Estimates, from a fitted model

Each compound, then its ML-estimated characteristic Debye temperature [K]
PtGdSi is 260
Al2GdCs3O6 is 290
BaIr2Al2 is 250
Ta0.99Re0.01 [Im-3m] is 250
ZrSrAs is 270
PtAsSe is 260
Pt2HfIn [Fm-3m] is 190
ZnBaRbF5 is 270
Pd2GaNb is 200
Zr3Y6La10 is 180
Fe3Ge0.1P0.9 is 410
Ni13Pr is 400
Yb2Ga10Rh3 [P4/mbm] is 280
Bi14Au3 is 100
Ti3P is 410
TbSbO4 is 420
Er6SiS5 is 290
AgInI4 is 100
PPt2Bi2 is 180
Gd0.32Ce0.68Ni3 is 300
LuYO3 is 440
Ni3Al4Nb9 is 400
Pd2AlEr is 240
Pd2MnAs2 is 200
Ga3GeRh is 300
PtInNb is 290
Co3OSn is 290
In4CaC is 210
LuNi0.68B0.4Si2.73 is 440
Ag2SmP [Fm-3m] is 230
Te4Mn2O [Fd-3m] is 180
Be5Rh is 790